Machine-learning estimates, not calculations

Calculations on Be in an interstitial position complexed with an O vacancy defect in HfO2 (space group Pca21) with ML-predicted HSE06 hybrid DFT (remark: shallow levels aren't counted) yield a transition level ε(2+/0) measured from the VBM of 4.52 eV.